Estimates, from a fitted model

Columns: ML-estimated modulus of compression [gigapascals]; ML-estimated thermal conductivity [W/(m K)]; ML-estimated atomic volume Ω [Å³]
Hf$_{2}$NiTe$_{4}$ is 50, 1.38, 25.7
Cd3S4 is 53, 1.64, 23.0
EuVS4 is 46, 1.99, 22.1
PH5 (Cmc21) is 3.8, 3.94, 12.39
Na0.98Ba0.02 (Im-3m) is 6.5, 98, 40.8
NaMnO4 is 24, 2.72, 14.11
CsHf$_{2}$P$_{3}$O$_{12}$ is 68, 3.14, 14.63
CoCuSi is 170, 23.6, 11.57
Eu2Bi is 31, 1.34, 36.5
OsO$_{3}$ is 190, 70, 12.65
InAsSe is 31, 2.34, 25.6
Cl$_{3}$As$_{0.7}$P$_{0.3}$ is 8, 0.83, 28.4
Nb$_{0.0194}$V$_{0.9506}$Sb$_{2}$ is 90, 4.39, 20.3
BaGa is 28, 4.11, 33.1
CoO$_{3}$ is 37, 6.9, 11.89
Ga$_{12}$Se (R$\bar{3}$m) is 56, 24.5, 19.44